Approximate values from a learned model for known or invented materials (not first-principles results)

CuPd(110) on SrO-ended SrTiO3(001) (cubic perovskite structure)
functional: ML-r2SCAN+rVV10 with HSE06 band edges
Schottky barrier Φ_n: 1.5 eV